Machine-learning estimates, not calculations

- Pnnm NiSb2(010) on I4/mmm MoSi2(101): ML-r2SCAN+rVV10 W$_{sep}$ 1.78 J m⁻²
- Pnma FeB (110) on Im-3m Nb (100): ML-r2SCAN+rVV10 W$_{sep}$ 4.08 J m⁻²